Estimates, from a fitted model

Each compound, then its ML-estimated band gap [eV]
Na0.2Li0.8SiB6 = 2.27
Ag0.02Cu0.48Pb1.75GeS4 = 1.55
GdTaN2O = 1.96
Mg0.93Zn2.022Ga0.012Al0.036O3 = 3.93
TiTl0.1Ni0.9O3 (R-3) = 2.43
Co0.02Ru0.98As2 (Pnnm) = 0.76
C0.9O0.1 = 2.13
CsAg2TeSe6 = 1.57